Predictions of a model fitted to DFT for possibly hypothetical materials:

Crystal; Symmetry; System; Theory; Remark; Result
fluorite calcium fluoride; -; Pr_Ca center; ML-HSE; "further charges may be stable; 4f levels left out"; transition level ε(+/0) measured from the VBM 8.36 eV
RbLuO2(0001) [R-3m] on top of MoTe2(0001) [P6_3/mmc]; -; -; ML-r2SCAN+rVV10 with HSE06 band edges; -; ΔEv (RbLuO2 relative to MoTe2) 0.21 eV
PbZrxSn1−xO3 (x = 0.5)/Ca0.5Pb0.5Zr0.5Hf0.5O3 heterostructure grown on NdLuO3(001); -; -; an ML model of a dielectric-dependent hybrid + SOC; this method failed a lab check; ΔEc (Ca0.5Pb0.5Zr0.5Hf0.5O3 relative to PbZr0.5Sn0.5O3) 1.58 eV
Ca3AsCl3; Pm-3m; Te_As center; ML-r2SCAN+rVV10 with HSE06 band edges; further charges may be stable; transition level ε(+/0) measured from the VBM 2.62 eV